Surrogate-model predictions

cubic indium oxide, C dopant on an In site adjacent to a Ca dopant on an In site | ML-estimated HSE06 hybrid DFT (remark: shallow levels aren't counted) | (2+/1+) thermodynamic transition level above the valence band edge: 0.27 eV